Estimates, from a fitted model

ML-estimated formation enthalpy [eV atom⁻¹]:
GdCo0.9Cu0.1O2.968 | -2.57
K6Er3Sb3As2 | -0.82
FeBrO | -1.25
LiPrF4 | -4.03
Ce2TaAl10 | -0.41
Rb3I0.5SBr0.5 | -1.46
PtRu2 | 0.01
Na2Tb2MnTe6 | -1.19
Gd2Sb2Te2SeS3 | -1.13
SeAu3 | 0.08
MoPb3 | 0.17
Ca10Ge16(B2Te17)3 | -0.45
MgAg6WO7 | -1.12
PrNi2W2O13 | -1.81
HfF2 | -3.06
Hf2O | -1.94
indium selenobromide | -0.82
CaLaP5O10 | -2.63
NbAl0.82Cu1.18 | -0.27
La2N2O2 | -2.41
Rb2.8K0.2ScCl6 | -2.36
La2Ge3 | -0.83
Pd2Fe3Si | -0.28
Cs3Ca3CdI11 | -1.69
KTbCdH2Br4 | -1.39
SrH2Cl2O7 | -0.87
Er2MnGa (Fm-3m) | -0.41
LuMo2 | -0.03
Al9Pd3Y | -0.61
Co2PdO4 | -1.15
Hg5Cu6 | 0.00
NaCs2CrBr6 | -1.68